Task: estimate the ML-r2SCAN result for Hf2Ga3Co4Ag3 in Pmmm, orthorhombic.
Answer: ωp 2.57 eV

Task: estimate the ML-r2SCAN result for SrAl8Sn7Ru16 in Pmmm, orthorhombic.
Answer: ωp 4.19 eV

Task: estimate the ML-r2SCAN result for Nb16Si3Sb4C8S in P-4m2, tetragonal.
Answer: ωp 3.37 eV

Task: estimate the ML-r2SCAN result for La2MgFeC in P4/mmm, tetragonal.
Answer: ωp 2.44 eV

Task: estimate the ML-r2SCAN result for ScAg2Au in Cmcm.
Answer: ωp 4.16 eV

Task: estimate the ML-r2SCAN result for TaVSi in Pnma, orthorhombic.
Answer: ωp 3.24 eV

Q: What does ML-r2SCAN+U give for AgTiO2 in P2/m, monoclinic?
A: The ωp is 3.90 eV.

Task: estimate the ML-r2SCAN+rVV10 result for KCuTiTe3 in Cmcm.
Answer: ωp 0.73 eV

Task: estimate the ML-r2SCAN result for La3RhPd2 in P4/mmm, tetragonal.
Answer: ωp 4.61 eV

Task: estimate the ML-r2SCAN result for SrIrPtSn2 in P4/nmm, tetragonal.
Answer: ωp 4.07 eV

Task: estimate the ML-r2SCAN result for Sc3CuB in R-3m, rhombohedral.
Answer: ωp 2.26 eV

Q: What does ML-r2SCAN give for Ru3RhAl4 in I4/mmm, tetragonal?
A: The ωp is 6.57 eV.

Task: estimate the ML-r2SCAN result for BaInGa2Ge in Imm2, orthorhombic.
Answer: ωp 4.36 eV

Task: estimate the ML-r2SCAN result for quadruple perovskite CaCu3Ru4O12.
Answer: ωp 2.28 eV

Q: What does ML-r2SCAN, from the Fermi surface give for La3InGe in Fmm2, orthorhombic?
A: The direction-averaged plasma frequency is 1.83 eV.

Q: What does ML-r2SCAN, from the Fermi surface give for Tm2Hf6AlFe2B18 in R-3m?
A: The direction-averaged plasma frequency is 2.47 eV.

Q: What does ML-r2SCAN give for BaPdPtAs2 in I4/mmm?
A: The ωp is 4.19 eV.

Q: What does ML-r2SCAN give for BaRuMnSi2 in Fmm2, orthorhombic?
A: The ωp is 2.31 eV.

Q: What does ML-r2SCAN give for SrNb5Mo4 in P4/mmm, tetragonal?
A: The ωp is 4.15 eV.

Task: estimate the ML-r2SCAN result for Nb5CuB3 in Pmc21.
Answer: ωp 3.11 eV

Task: estimate the ML-r2SCAN result for ScMo2B6 in R-3m.
Answer: ωp 4.91 eV

Q: What does ML-r2SCAN, from the Fermi surface give for Cu5GeAs in P4/mmm?
A: The direction-averaged plasma frequency is 6.21 eV.

Task: estimate the ML-r2SCAN result for Pd4Cu5As in C2/m, monoclinic.
Answer: ωp 4.71 eV

Q: What does ML-r2SCAN give for Ti3Ir2ZnC in Fd-3m, cubic?
A: The ωp is 2.01 eV.